Si$_{0.72}$La$_{0.16}$Ti$_{0.12}$O$_{1.92}$ glass
functional: an ML model of a learned potential
mass per unit volume: 2.97 g/cc

Ga$_{0.16}$As$_{0.13}$S$_{0.71}$ glass
functional: an ML model of a learned potential
mass per unit volume: 2.76 g/cc